Estimates from a network trained on simulations for materials that may not exist (not simulated directly)

Formula & Symmetry & System & Theory & Remark & Result \\
\hline
Bi2Ag2BaO6 & C2/m & - & ML-r2SCAN+U & - & E_f -1.2 eV/atom \\
CoGa2O4 & Fd-3m & - & ML-r2SCAN+U & - & bulk modulus K 200 GPa \\
Ga0.875Al0.125Sb/Ga0.625Al0.375Sb heterojunction (substrate: InAs(001)) & - & - & ML-HSE06 + spin-orbit coupling & this method failed a lab check & CBO (Al0.375Ga0.625Sb − Al0.125Ga0.875Sb) 0.2 eV \\
Mo2O(111) slab & Pbcn & - & ML-RPBE & - & Ead of H using RPBE -0.7 eV \\
TiPdRu4 & Pmmm & - & ML-r2SCAN meta-GGA & - & predicted band gap 0.0 eV \\
P63/mmc TaS2(0001) on top of F-43m SiC(100) & - & - & ML-r2SCAN+rVV10 & this method failed a lab check & interface separation energy 2.1 J/m^2 \\
Mg2LiSi4As7 & P21 & - & ML-DFT-LDA & - & predicted band gap 1.1 eV \\
In0.1875Ga0.8125As0.1875P0.8125/AlP0.5625As0.4375 heterojunction (substrate: GaAs(001)) & - & - & ML-HSE06 + spin-orbit coupling & this method failed a lab check & CBO (AlAs0.4375P0.5625 − In0.1875Ga0.8125As0.1875P0.8125) -0.4 eV \\
F-43m AlP(110) on top of Fm-3m CaSe(100) & - & - & ML-r2SCAN+rVV10 & this method failed a lab check & interface separation energy 0.4 J/m^2 \\
Mn2ZrSnSe6 & C2 & - & ML-r2SCAN+U & without LO-TO splitting & highest phonon wavenumber at q = 0 (without LO–TO splitting) 234 cm⁻¹ \\
Hf2TaN3 & P-3m1 & - & ML-r2SCAN meta-GGA & - & E_f -1.6 eV/atom \\
diamond(111) with a PtGe overlayer & - & - & ML-r2SCAN meta-GGA & - & interfacial energy per unit area (γ_int) 3.7 J/m^2 \\
Ni8Mg8Y7Ca & P-4 & - & ML-r2SCAN meta-GGA & - & bulk modulus K 61 GPa \\
Cd0.4375Mg0.5625S0.875Te0.125/In0.125Al0.875As0.5Sb0.5 heterojunction (substrate: AlSb(110)) & - & - & ML-HSE06 + spin-orbit coupling & this method failed a lab check & CBO (In0.125Al0.875As0.5Sb0.5 − Cd0.4375Mg0.5625S0.875Te0.125) 0.6 eV \\
Cr3NaO8 & C2/m & - & ML-HSE06, on the structure from r2SCAN+U & - & electronic contribution to the dielectric constant 3.8 \\
famatinite-type AlGa3As4 & - & arsenic antisite on the gallium site & ML-r2SCAN with HSE06 band edges & further charges may be stable & ε(0/+) − Ev 0.9 eV \\
CoZrPr(112) slab & Pnma & - & ML-r2SCAN meta-GGA & - & vacuum work function 3.3 eV \\
Zr2B2S7 & Imm2 & - & ML-r2SCAN+rVV10 & - & CBM effective mass 0.8 m₀ \\
Al4PAs3 & P-43m & magnesium on the aluminum site & ML-r2SCAN+rVV10 with HSE06 band edges & further charges may be stable & acceptor ionization energy (-/0) 0.1 eV \\
amorphous Sr92C8 oxide & - & - & ML-r2SCAN with HSE06's shift & a learned potential made the glass; this method failed a lab check & predicted optical band gap (Tauc) 3.7 eV \\
CuPo2Br & P21/c & (001) surface & ML-r2SCAN+D4 & - & specific surface energy 0.2 J/m^2 \\
ScHSe & P-6m2 & hydrogen antisite on the scandium site, in the growth regime where the defect forms most readily & ML-r2SCAN+rVV10 with HSE06 band edges & further charges may be stable & formation energy (EF = Eg/2) 3.4 eV \\
Pnma YScO3(001)/Fm-3m Mg2Ge(110) stack, fit 2 & - & - & ML-r2SCAN+rVV10 with HSE06 band edges & - & VBO (YScO3 − Mg2Ge) -3.7 eV \\
Bi2Sr & P6/mmm & - & ML-r2SCAN meta-GGA & - & bulk resistivity at room temperature 62 μΩ-cm \\
GeSi5As4 & C2/m & - & ML-r2SCAN meta-GGA & - & modulus of rigidity (G) 20 GPa \\
AlLiSc2S5 & P-6 & - & ML-r2SCAN meta-GGA & - & ε(0) 14 \\
Al3SePt2 & Immm & - & an ML model of the bands' velocities (r2SCAN, with PBEsol's spin-orbit correction) & - & plasma energy ħω_p (r2SCAN) 4.7 eV \\
Ti3Mn5Ca8O23 & Pmm2 & - & ML-HSE06 hybrid DFT & - & predicted band gap 0.0 eV \\
SrTeSe2 & P-421m & - & ML-r2SCAN+rVV10 & - & bulk modulus K 37 GPa \\
Ag2CO3 & P21/m & (001) surface & ML-r2SCAN meta-GGA & - & VBM depth below vacuum 5.2 eV \\
CdMgSe2(112) slab & P-4m2 & from the bulk band edges & ML-r2SCAN+rVV10 & - & VBM depth below vacuum 6.3 eV \\
AlIn2Sc3 & P4/mmm & - & ML-r2SCAN meta-GGA & - & bulk modulus K 75 GPa \\